Crystal & Method & Remark & Contact angle θ [deg] \\
\hline
CoAl (110) deposited on Y$_{2}$SiO$_{5}$ ($\bar{1}$11) (X2 oxyorthosilicate type) & ML-r2SCAN+rVV10 & this method failed a lab check & 124 \\
Pb (111) deposited on MgO (110) (rock salt type) & ML-r2SCAN+rVV10 & this method failed a lab check & 20 \\
Au (111) deposited on ThO$_{2}$ (110) (fluorite type) & ML-r2SCAN+rVV10 & this method failed a lab check & 108 \\
CuPd (110) deposited on Hf-terminated SrHfO$_{3}$ (010) (orthorhombic perovskite type) & ML-r2SCAN+rVV10 & this method failed a lab check & 105 \\
W (110) deposited on SnO (001) (litharge type) & ML-r2SCAN+rVV10 & this method failed a lab check & 123 \\
RuAl (110) deposited on Si$_{3}$N$_{4}$ (10$\bar{1}$0) (β-silicon nitride structure) & ML-r2SCAN+rVV10 & this method failed a lab check & 90 \\
Pd (111) deposited on OsB$_{2}$ (110) (ruthenium diboride type) & ML-r2SCAN+rVV10 & this method failed a lab check & 0 \\
Cr(110) on B-ended MgB2(10−14) (aluminium diboride structure) & ML-r2SCAN+rVV10 & this method failed a lab check & 87 \\